These notes report only estimates from a machine-learned model of what the named methods would give, not calculations or measurements. Some random noise has been added.

The film-substrate work of separation (including relaxation, with the impurity remaining on the surface where it is more stable) that ML-estimated r2SCAN assigns to an interface holding Cl at 0.13 monolayer coverage between Ag(111) and Ta2O5(100) (B-type pentoxide structure) (remark: not checked against measurements) is 0.3 J/m².
For an interstitial Mn atom as a nearest neighbour of Sr at a site normally held by Si in silicon, the neutral-state binding energy at the ML-estimated HSE06 level of theory is about 2.4 eV.
The total association energy (energy released when the vacancy and all dopants come together, all species neutral) for the Mg3SV complex in silicon, according to ML-estimated HSE06, is 6.93 eV.
Estimated dopant segregation energy (positive if the dopant prefers the semiconductor interior to every interface site) for the amorphous Ga2O3/Si3Ge(001) interface with the Sn_Si substitutional defect (remark: an idealized interface; a learned potential made the glass) (ML-estimated r2SCAN): about -0.15 eV.
Next is one F atom in an interstitial position at the interface of Si(111) with an overlayer of Al (remark: an idealized interface), where ML-estimated r2SCAN puts the segregation energy (dopant energy at the best interface site minus that inside the semiconductor) at about -2.1 eV.
According to ML-estimated r2SCAN+rVV10, the work of separation after relaxation for Pt(111)/rhombohedral oxyfluoride-type YOF(0001) with N at 0.38 monolayer coverage between film and substrate (remark: this method failed a lab check: a work of adhesion's change between two substrates) equals 0.6 J/m².
ML-estimated r2SCAN segregation energy (minimum dopant energy over interface sites minus its energy within the semiconductor) for an interstitial Ta atom at the boundary between Si(110) and a film of Mg (remark: an idealized interface): -1.51 eV.
For a system consisting of the vanadium interstitial added to a vacancy with four S on neighbouring lattice sites in germanium (remark: all defects neutral), the ML-estimated HSE06 interstitial trapping energy is 2.6 eV.
We report the ML-estimated HSE06 neutral-state binding energy for a single P atom replacing Se and As at a site normally held by Se in adjacent positions in the zinc-blende ZnSe lattice as 0.7 eV.
For the Ni(001)/TiO2(110) (rutile structure) junction incorporating C at a dose of 3.9e14 cm^-2 (remark: this method failed a lab check: a work of adhesion's change between two substrates), we find the ML-estimated r2SCAN+rVV10 work of separation (relaxed, with the impurity staying on whichever surface gives the lower energy) to be 1.19 J/m2.
